{"formula": "SrTiSi3O9", "sg": "P-1", "xc": "ML-r²SCAN", "ε∞": 3.16}
{"formula": "amorphous silicon tantalum phosphorus oxynitride (Ta/(Si+Ta+P) = 0.29, P/(Si+Ta+P) = 0.08, N/(N+O) = 0.45)", "xc": "ML-r²SCAN", "remark": "a learned potential made the glass", "DC dielectric constant": 9.7}
{"formula": "Cu3Au(111) on LaScO3(100) (orthorhombic perovskite structure)", "xc": "ML-r²SCAN+rVV10 with HSE06 band edges", "n-type SBH [eV]": 2.62}
{"formula": "LaTi2C2", "sg": "P4/mbm", "case": "neutral La vacancy, La-rich", "xc": "ML-r²SCAN", "defect formation enthalpy ΔHf [eV]": 1.90}